Surrogate-model predictions

[estimated hybrid DFT (HSE06)] α-quartz SiO2 [P3221, No. 154], (Be_Si–S_O) defect complex: Eb (neutral defects, energy released on pairing) = 4.26 eV
[ML-predicted DFT (r2SCAN)] rutile TiO2, Sb–vacancy pair moving on the Ti sublattice, q=-3: migration barrier = 2.22 eV
[ML-predicted hybrid DFT (HSE06)] 4H-SiC, (Au_Si–Be_Si) defect complex (remark: shallow levels aren't counted): transition level ε(0/1+) measured from the VBM = 0.05 eV
[surrogate hybrid DFT (HSE06)] sapphire (Al2O3), (V_Al–Cr_i) defect complex: Eb (Fermi level in the middle of the gap, energy released on pairing) = 3.65 eV
[estimated hybrid DFT (HSE06)] alpha-quartz GeO2, (Y_Ge–Li_i) defect complex (remark: shallow levels aren't counted): transition level ε(0/1+) measured from the VBM = 1.26 eV
[ML-estimated hybrid DFT (HSE06)] AlN, diffusion of interstitial Sb, q=+5: migration barrier = 3.27 eV
[surrogate hybrid DFT (HSE06)] GaN, (Ge_Ga–P_Ga) defect complex (remark: shallow levels aren't counted): transition level ε(1+/3+) measured down from the CBM = 0.79 eV
[ML-estimated hybrid DFT (HSE06)] monoclinic HfO2 [P21/c, No. 14], (In_Hf–Re_Hf) defect complex (remark: shallow levels aren't counted): transition level ε(0/1+) measured from the VBM = 2.82 eV
[ML-predicted hybrid DFT (HSE06)] GaAs, (Si_Ga–Co_i) defect complex: Eb ((Si_Ga–Co_i)^0 from Si_Ga^1+ + Co_i^1+ + 2 e⁻, energy released on pairing) = -0.2 eV
[ML-hybrid DFT (HSE06)] Si, (Zn_Si–Mn_i) defect complex (remark: shallow levels aren't counted): transition level ε(0/1+) measured from the VBM = 0.43 eV
[ML-predicted hybrid DFT (HSE06)] zinc-blende SiGe [F-43m, No. 216], (C_Si–Ni_i) defect complex, ordered arrangement of the alloy atoms (remark: shallow levels aren't counted): transition level ε(0/1+) measured from the VBM = 0.04 eV
[ML-predicted DFT (r2SCAN)] InP, diffusion of interstitial Be, q=0: migration barrier = 1 eV
[ML-predicted DFT (r2SCAN)] β-Ga2O3, diffusion of interstitial Ag, q=+2: migration barrier = 0.29 eV
[ML-DFT (r2SCAN)] bulk 2H-WS2, diffusion of interstitial Zr, q=+2: migration barrier = 1.72 eV
[ML-predicted hybrid DFT (HSE06)] Cu2O [Pn-3m], Zn on Cu's site next to interstitial vanadium (V, which isn't a vacancy): Eb ((Zn_Cu–vanadium_i)^1+ from Zn_Cu^0 + vanadium_i^1+, energy released on pairing) = 1 eV
[ML-hybrid DFT (HSE06)] GaP, (Cl_i–F_i) defect complex: Eb (Fermi level in the middle of the gap, energy released on pairing) = 1.03 eV